Estimated by a model fitted to DFT

Sc(0001) on Ca-ended CaSnO3(010) (orthorhombic perovskite structure) was studied in estimated r²SCAN+rVV10 (remark: this method failed a lab check: a work of adhesion's change between two substrates), where its work of separation equals 1.9 J/m².